# Values estimated by a neural network for known or invented materials (not calculations)

Formula  Space group  Functional  Optical reflectivity R at 550 nm [%]
K₂Sc₆Te₉  P6̄2m, hexagonal  ML-DFT (r2SCAN)  30.2